Estimated by a model fitted to DFT

When I-4 ZnIn2Se4(001) on I41/a BaMoO4(001) is calculated with surrogate r²SCAN+rVV10, the work of separation is 0.6 J/m².